# Properties predicted by machine learning for known or invented materials (not simulated directly)

Task: estimate the ML-r2SCAN+rVV10 with HSE06 band edges result for a film of La(111) on Na2O(111).
Answer: electron barrier 0.79 eV

Q: What does ML-r²SCAN give for amorphous SiO2/HfO2 with a mixed-oxide dipole layer (75% Zr, 25% Sn) (remark: a learned potential made the glass; this method failed a lab check; the HfO2 is largely crystalline)?
A: The threshold shift is -0.140 V.

Q: What does ML-r²SCAN give for orthorhombic Al2GeTe4 (No. 66)?
A: The hole mass is 0.43 m_e.

Task: estimate the ML-r2SCAN+rVV10 result for the trigonal ZrTe2(0001)/tetragonal CaHI(001) interface (remark: this method failed a lab check).
Answer: work of separation 0.20 J/m²